compound & symmetry & system & theory & formation energy [eV] \\
\hline
TiSiGe3BPt6 & P1 & neutral Ge vacancy, Ge-rich & ML-r²SCAN & 1.0 \\